- InGaAs (18.75% In)/AlAs heterojunction, (001) orientation, at the in-plane lattice constant of InP: ML-HSE06+SOC (remark: this method failed a lab check) conduction band lineup (AlAs measured from In₀.₁₈₇₅Ga₀.₈₁₂₅As) 0.51 eV
- InAsP (81.25% P)/Zn₀.₁₈₇₅Cd₀.₈₁₂₅Se₀.₅₆₂₅Te₀.₄₃₇₅ heterojunction, (001) orientation, at the in-plane lattice constant of InP: ML-HSE06+SOC (remark: this method failed a lab check) conduction band lineup (Zn₀.₁₈₇₅Cd₀.₈₁₂₅Se₀.₅₆₂₅Te₀.₄₃₇₅ measured from InAs₀.₁₈₇₅P₀.₈₁₂₅) 0.14 eV
- GaAsP (12.5% P)/HgMgS (6.25% Hg) heterojunction, (110) orientation, at the in-plane lattice constant of ZnSe: ML-HSE06+SOC (remark: this method failed a lab check) conduction band lineup (Hg₀.₀₆₂₅Mg₀.₉₃₇₅S measured from GaAs₀.₈₇₅P₀.₁₂₅) 0.14 eV
- Zn0.8125Cd0.1875S0.625Te0.375/ZnS0.875Se0.125 on ZnS0.3125Se0.6875(001): ML-HSE06+SOC (remark: this method failed a lab check) conduction band lineup (ZnS₀.₈₇₅Se₀.₁₂₅ measured from Zn₀.₈₁₂₅Cd₀.₁₈₇₅S₀.₆₂₅Te₀.₃₇₅) 0.19 eV